Q: What does ML-r2SCAN+rVV10 give for CoRaOS(21-30) (P63mc)?
A: The surface energy σ is 0.76 J m-2.

Q: What does ML-r2SCAN+rVV10 give for SbAsS3(1-13) (P-1)?
A: The E_vac − E_VBM is 5.85 eV.